All results below come from a machine-learned surrogate that estimates what the named method would give; none is a calculation or measurement. Some random noise has been added.

The table lists the ML-r2SCAN energy of segregation (dopant at the optimal interface site minus dopant in the semiconductor) for interstitial tantalum in the interfacial region of Ta (bcc)/Ge (110) (remark: an idealized interface) as about -5.1 eV.
For the binding energy (positive if they attract) (between neutral defects) for a complex of Ta on a lattice site and a Ti interstitial in diamond cubic silicon, the ML-HSE06 value is 2.04 eV.
The ML-HSE06 prediction for the binding energy (neutral pair from neutral constituents, positive = bound) of a nearest-neighbor Fe_i–C_N pair in BN (F-43m) is 4.7 eV.
Result for a single tin atom replacing Si sitting between the Cu3Se2 film and the Si (100) surface (remark: an idealized interface), ML-r2SCAN level, interface segregation energy: -0.6 eV.
Property: dopant segregation energy (positive if the dopant prefers the semiconductor interior to every interface site); system: a substitutional aluminum atom at the boundary between Si (110) and a film of MoNi3 (relaxed from COD 1522820) (remark: an idealized interface); ML-r2SCAN value: about -1.3 eV.
Next is a complex of the palladium interstitial and chromium substituting for silicon (Pd_i–Cr_Si) in zinc-blende SiGe (chemically ordered alloy), where ML-HSE06 puts the E_bind for neutral defects (positive means attraction) at 1.89 eV.
For a system consisting of anti-rutile-structured Ti2N (111) coated with Mg (0001), with magnesium impurities at 4.7e14 cm⁻² at the boundary (remark: this method has passed no lab check, and failed one on pairs that react), the ML-r2SCAN+rVV10 relaxed interfacial work of separation is 1.6 J/m2.
For the binding energy (positive if they attract) (between neutral defects) for B on Ge's site next to W on Ge's site in diamond-cubic Ge (Fd-3m), the ML-HSE06 value is 0.40 eV.
Property: binding energy of the complex (neutral defects, positive = bound); system: a Cr substitutional on B next to a Sc interstitial defect in zinc blende BN; ML-HSE06 value: about 3.4 eV.
Next is nitrogen substituting for Si at the junction of amorphous Sc0.9Al0.1O1.5 and Si (100) (remark: an idealized interface; a learned potential made the glass), where ML-r2SCAN puts the interface segregation energy (lowest-energy interface site minus semiconductor bulk site) at about -1.5 eV.
ML-r2SCAN relaxed work of adhesion for the Co (0001)/Ta-terminated TaN (10-11) (tungsten carbide type) interface after the addition of 2.5 sulfur atoms per square nanometre (remark: not checked against measurements): 3.5 J/m2.
As for RuAl (110) deposited over 8.4e14 atoms/cm² of fluorine on aluminium diboride-structured ScB2 (10-11) (remark: this method has passed no lab check, and failed one on pairs that react), the relaxed adhesion energy (work per area to split the interface, minimized over which surface keeps the impurity) with ML-r2SCAN+rVV10 comes out at about 0.53 J/m2.
The ML-HSE06 prediction for the association energy for neutral defects (positive if bound) of a fluorine substitutional complexed with an indium substitutional in diamond cubic Si (Fd-3m) is 2.6 eV.
